triclinic C$_{12}$H$_{17}$MnN$_3$ [P$\bar{1}$]
functional: ML-r2SCAN+rVV10
effective mass of electrons: 6.4 m0

orthorhombic Ti$_3$Se$_3$N$_2$ [Cmc2$_1$]
functional: ML-r2SCAN
effective mass of electrons: 0.93 m0

triclinic TaV$_3$As$_2$O$_{15}$ [P1]
functional: ML-r2SCAN
effective mass of electrons: 3.3 m0

tetragonal NaTlMgF$_6$ [P4$_2$nm]
functional: ML-r2SCAN
effective mass of electrons: 0.76 m0

LiThNTe [P-1]
functional: ML-r2SCAN
effective mass of electrons: 1.00 m0

KTbTlCd2BiS6 [I-42m]
functional: ML-r2SCAN+rVV10
effective mass of electrons: 0.40 m0

orthorhombic AgCrHfS$_4$ [Imma]
functional: ML-r2SCAN
effective mass of electrons: 0.54 m0

triclinic C$_{14}$H$_{10}$CdTe$_{12}$S$_2$ [P1]
functional: ML-r2SCAN+rVV10
effective mass of electrons: 1.10 m0

orthorhombic NaLi$_3$O$_2$ [Ibam]
functional: ML-r2SCAN
effective mass of electrons: 0.53 m0

triclinic C$_{13}$H$_{13}$NOSe [P$\bar{1}$]
functional: ML-r2SCAN+rVV10
effective mass of electrons: 4.9 m0

monoclinic La$_{10}$Zn$_6$Ni$_3$As$_3$O$_{30}$ [P2$_1$]
functional: ML-r2SCAN+U
effective mass of electrons: 4.5 m0

rhombohedral Sr$_4$ZnIn$_4$Ge$_2$O$_{15}$ [R32]
functional: ML-r2SCAN
effective mass of electrons: 0.35 m0

triclinic Sr$_2$Cu$_2$F$_7$ [P$\bar{1}$]
functional: ML-r2SCAN
effective mass of electrons: 16.9 m0

RaIr2P2 [P3221]
functional: ML-r2SCAN
effective mass of electrons: 0.74 m0

monoclinic NaLiGe$_2$F$_6$ [C2/c]
functional: ML-r2SCAN
effective mass of electrons: 1.42 m0

orthorhombic Nd$_5$Nb$_3$O$_{15}$ [Pnc2]
functional: ML-r2SCAN+rVV10
effective mass of electrons: 2.54 m0

monoclinic CsKY$_2$Ge$_4$O$_{12}$ [C2/c]
functional: ML-r2SCAN
effective mass of electrons: 0.47 m0

C12H32Br2CuO10 [P-1]
functional: ML-r2SCAN+rVV10
effective mass of electrons: 29 m0

monoclinic Ag$_2$CdSnSeS$_3$ [Cm]
functional: ML-r2SCAN+rVV10, without spin-orbit coupling, over all directions
effective mass of electrons: 0.123 m0

orthorhombic CaInBi$_2$O$_5$(OH) [Pna2$_1$]
functional: ML-r2SCAN, without spin-orbit coupling, over all directions
effective mass of electrons: 1.12 m0

cubic Co$_3$MnS$_4$ [P$\bar{4}$3m]
functional: ML-r2SCAN
effective mass of electrons: 1.81 m0

K2NaRhH6 [P-3m1]
functional: ML-r2SCAN
effective mass of electrons: 0.79 m0

orthorhombic K$_2$Au(BrO$_3$)$_5$ [Cmc2$_1$]
functional: ML-r2SCAN
effective mass of electrons: 6.1 m0

monoclinic CsLiYCl$_5$ [C2/c]
functional: ML-r2SCAN+rVV10
effective mass of electrons: 1.81 m0